Estimates, from a fitted model

# ML-estimated room-temperature thermal conductivity [W/(m K)]; ML-estimated highest optical phonon frequency [cm⁻¹]
IF3 [P21/c]: 1.2, 597
BeFe1.77Mo0.23O4: 6.2, 907
InVMn$_{2}$: 13, 264
BeSiAs$_{2}$: 63, 553
tetragonal RbPd$_{2}$Br$_{5}$ [I4/mcm]: 0.9, 259
CeFe2P2 (cerium iron phosphide): 5.1, 380
Rb$_{2}$As$_{2}$Se$_{7}$: 0.79, 301
CuMgS$_{2}$: 3.5, 380
Hf$_{3}$Rh$_{3}$Sb$_{4}$: 3.6, 234
Cl4Os [P21/c]: 2.5, 443
Ca$_{3}$GaSb$_{3}$: 1.5, 241
LiAgO: 2.9, 608
Li$_{9}$Mg$_{6}$C$_{8}$O$_{24}$F$_{5}$: 2.8, 1561
Nb2PdS6: 13, 443
CaC$_{3}$Br$_{5}$: 1.6, 1242
CdAg$_{2}$GeSe$_{4}$: 0.55, 279
Si3Se0.1484S3.5616O0.22: 2.6, 770
CaTl$_{2}$Ga$_{2}$Ge$_{2}$Se$_{9}$: 0.47, 325
Cu$_{3}$SbTe$_{3}$: 1.2, 193
K$_{2}$LaPr$_{2}$F$_{11}$: 1.9, 434
Pd$_{8}$Ga$_{2}$S: 21, 283
Rb$_{3}$Bi$_{2}$F$_{6}$Cl$_{3}$: 0.56, 432
YErO3: 4.2, 625
SnP7Cu3: 3.3, 445
NbSe$_{1.05}$S$_{2.95}$Cu$_{3}$: 3.0, 424
europium disilicate: 5.0, 979
CsCeO2 [R-3m]: 1.6, 406
MnGeSe$_{3}$: 2.8, 327
V$_{3}$Bi$_{2}$: 3.2, 276
Co$_{0.95}$Ni$_{0.05}$As$_{3}$: 10, 331
rhombohedral In$_{2}$Te$_{2}$Se [R$\bar{3}$m]: 0.9, 210
Na$_{2}$In$_{2}$SiO$_{6}$: 3.5, 922